Estimates for ideal, clean interfaces

P4/ncc Sr3SiO5(101) on P63mc CdSe(10-10) by surrogate r2SCAN+rVV10 -> work of separation 0.87 J/m²
CsCl-type TbZn(100) with a hexagonal Ti(0001) overlayer by surrogate r2SCAN+rVV10 -> work of separation 3.43 J/m²
rock-salt LaBi(100) with a CsCl-type TbZn(100) overlayer by surrogate r2SCAN+rVV10 -> work of separation 1.62 J/m²
orthorhombic GaO2H(100) with a tetragonal SnO2(110) overlayer by surrogate r2SCAN+rVV10 -> work of separation 1.19 J/m²